Estimates, from a fitted model

# ML-estimated band gap E_g [eV]; ML-estimated thermal conductivity [W m⁻¹ K⁻¹]; ML-estimated atomic volume [Å³ per atom]; ML-estimated Debye temperature [K]
NiSi3PdO8 = 2.78 6.8 11.81 495
K2Te13Bi8 = 0.21 0.80 34.6 148
Cs2LiRuCl6 = 1.81 0.65 27.0 170
HoNi0.782Pd0.138Sb = 0.15 2.27 21.2 309
Eu2MnGe2Te6O = 0.96 0.82 29.6 164
Li2.1As0.08Se0.92 = 3.08 3.73 17.72 396
ScNiP3O10 = 5.28 3.79 12.22 573
Rb4TeO5 = 3.20 1.06 19.25 247
Li2ZrAs2 = 0.53 4.11 18.33 349
CaS0.3Se0.7 = 4.01 7.4 25.1 347
CoCr2PbS5 = 0.78 1.33 18.14 284
MnCu2O4 = 1.18 3.47 10.21 428
K2CdSi2S6 = 3.33 1.03 25.0 236
Cd4O3S = 1.87 4.88 16.66 248
Mg2SeO3F2 = 5.86 3.03 11.78 492
Mn(PO2)2 = 4.54 3.47 13.32 394
Cr0.95Pd0.05Cl3 = 1.88 2.05 22.0 247
Zn0.94Ca0.06O = 3.27 11.2 12.29 409
Bi13Br3O17 = 2.74 0.96 18.87 193
Ba2As0.3Sb1.7S5 = 1.85 0.67 27.8 211
TeFeO2 = 1.77 7.2 14.92 309
Al2Si3.92Ge0.08O11 = 7.04 7.9 13.15 518
K3InAs2 = 0.95 1.27 33.2 193
RbCeS3 = 2.24 1.46 28.0 230